LaPtMgSi$_{2}$ (I-4m2)
functional: ML-r2SCAN
shear modulus: 68 GPa